Si3Ir2SnO (space group R-3m) by ML-r²SCAN → energy of formation -0.8 eV/atom